Rough figures, taken from calculations and perturbed at random

crystal	case	functional	remark	result
ferroelectric orthorhombic HfO$_2$	complex formed by a substitutional Zr impurity at the Hf site and a substitutional Sr impurity at the Hf site (ZrHf–SrHf)	approximate HSE	-	binding energy (positive if they attract) (between neutral defects) 0.37 eV
corundum (Al$_2$O$_3$)	complex formed by a substitutional N impurity at the O site and a substitutional Ca impurity at the Al site (NO–CaAl)	approximate HSE	the host may rearrange around Ca_Al–N_O(+2)	binding energy (positive if they attract) (Ca_Al(0) + N_O(+2) → Ca_Al–N_O(+2)) 3.07 eV
4H-SiC	silicon–carbon divacancy (VSi–VC)	approximate HSE	-	transition level above valence band (-1/-2) 2.54 eV